Surrogate-model predictions

With ML-r2SCAN+rVV10, we obtain for R-3c gallium oxide (01-12)/F-43m beryllium selenide (100) a work of separation of 1.96 J/m².
With ML-r2SCAN+rVV10, we obtain for I4/m Ti5Te4(110)/F-43m NiMnSb(100) a work of separation of 1.59 J/m².
With ML-r2SCAN+rVV10, we obtain for CuZn(110) on top of MgB-terminated magnesium diboride (10−14) (aluminium diboride structure) (remark: this method has passed no lab check, and failed one on pairs that react) a work of separation of 2.25 J/m².
With ML-r2SCAN+rVV10, we obtain for P6_3/mmc technetium(0001)/Fm-3m magnesium stannide (111) (remark: this method failed a lab check: work of separation) a work of separation of 2.26 J/m².
With ML-r2SCAN+rVV10, we obtain for Pm-3m TbHg(111)/Pm-3m MgPd(110) a work of separation of 2.07 J/m².
Calculations on Fm-3m Cu(100) on P6/mmm BaAg5(10-10) with ML-r2SCAN+rVV10 yield a work of separation of 2.35 J/m².
Calculations on C2/m Nb2Se(100)/P4/mmm NbRu(101) with ML-r2SCAN+rVV10 yield a work of separation of 2.95 J/m².
Calculations on Pm-3m ruthenium aluminide (111)/Fm-3m tantalum nitride (100) with ML-r2SCAN+rVV10 yield a work of separation of 4.08 J/m².
With ML-r2SCAN+rVV10, we obtain for P6/mmm tantalum diboride (0001)/Fd-3m cobalt chromite (111) (remark: this method failed a lab check: work of separation) a work of separation of 2.77 J/m².
With ML-r2SCAN+rVV10, we obtain for I41md TaAs(001) on Fm-3m NbN(100) a work of separation of 2.66 J/m².
Calculations on I4/mmm Gd2BiO2(103)/I4/mcm copper dialuminide (101) with ML-r2SCAN+rVV10 yield a work of separation of 1.35 J/m².
Calculations on P2_1/m hafnium trisulfide (001)/P-3m1 GST(0001) with ML-r2SCAN+rVV10 yield a work of separation of 0.28 J/m².
With ML-r2SCAN+rVV10, we obtain for gold(001) on top of SrVO3(110) (cubic perovskite structure) (remark: this method has passed no lab check, and failed one on pairs that react) a work of separation of 0.85 J/m².
With ML-r2SCAN+rVV10, we obtain for Fm-3m LaH2(111) on I-4 Ni3P(110) a work of separation of 2.24 J/m².
Calculations on Cmcm LaRh(001) on Cmcm NiB(111) with ML-r2SCAN+rVV10 yield a work of separation of 2.77 J/m².
With ML-r2SCAN+rVV10, we obtain for Fm-3m LaTe(100) on P-421c Pd4S(001) a work of separation of 2.73 J/m².
With ML-r2SCAN+rVV10, we obtain for P2_13 PdGa(110)/P6/mmm NbAu2(10-11) a work of separation of 2.87 J/m².
With ML-r2SCAN+rVV10, we obtain for Pm-3m SrMg(110)/Pn-3m cuprous oxide (110) (remark: this method failed a lab check: work of separation) a work of separation of 2.58 J/m².
Calculations on CuAu(101) on top of Ta-terminated Ta2AlC(0001) (211 MAX structure) with ML-r2SCAN+rVV10 (remark: this method has passed no lab check, and failed one on pairs that react) yield a work of separation of 3.93 J/m².
With ML-r2SCAN+rVV10, we obtain for Pm-3m Pd3Sn(111) on Fm-3m K2Se(111) (remark: this method failed a lab check: work of separation) a work of separation of 0.68 J/m².
With ML-r2SCAN+rVV10, we obtain for Fm-3m LiF(100) on F-43m TiPtGe(100) a work of separation of 0.45 J/m².
With ML-r2SCAN+rVV10, we obtain for Fm-3m platinum(111)/F-43m NiMnSb(111) a work of separation of 4.43 J/m².
With ML-r2SCAN+rVV10, we obtain for P6_3/mmc vanadium aluminum carbide (0001)/I4/mmm zirconium dihydride (112) a work of separation of 3.01 J/m².
Calculations on Fm-3m thorium mononitride (100)/P4_2/mnm magnesium hydride (100) with ML-r2SCAN+rVV10 (remark: this method failed a lab check: work of separation) yield a work of separation of 1.08 J/m².